Machine-learning estimates, not calculations

Crystal, Functional, Remark, Ideal work of separation [J/m^2]
Na(111)/V₆C₅(0001), ML-predicted r²SCAN+rVV10, -, 1.49
SrRuO₃(010)/SrNbO₃(100), ML-predicted r²SCAN+rVV10, -, 3.14
CoAl(110)/CsCuO(100), ML-predicted r²SCAN+rVV10, this method failed a lab check: work of separation, 0.91
GeO₂(100) (rutile type) with a K(110) overlayer, ML-predicted r²SCAN+rVV10, this method failed a lab check: a work of adhesion's change between two substrates, 1.11
P4/mmm CoPt(101) on P42/mnm GeO2(101), ML-predicted r²SCAN+rVV10, this method failed a lab check: work of separation, 1.92
CrB₄(101)/RaF₂(111), ML-predicted r²SCAN+rVV10, this method failed a lab check: work of separation, 1.35
Ba₃As₂O₈(0001)/Rb₂HgO₂(001), ML-predicted r²SCAN+rVV10, -, 0.48
V-terminated A15-structured V₃Si(001) with a TiAl(101) overlayer, ML-predicted r²SCAN+rVV10, "this method has passed no lab check, and failed one on pairs that react", 3.82